ML-r2SCAN+D3 predicts that amorphous silicon-antimony-tellurium (21 at.% Si, 18 at.% Sb and 61 at.% Te) (remark: a learned potential made the glass) has an estimated Eg excluding tail states of 1.24 eV. ML-hybrid DFT (HSE06) gives amorphous Al55Si45 oxynitride with 8% N (remark: a learned potential made the glass) an estimated bandgap with tail states of 4.86 eV. ML-r2SCAN+D3 gives amorphous As48Se52 (remark: a learned potential made the glass) an estimated Eg excluding tail states of 1.64 eV. ML-DFT (r2SCAN) predicts that amorphous Sr53Si36La11 oxynitride with 21% N (remark: a learned potential made the glass) has an estimated bandgap with tail states of 2.75 eV.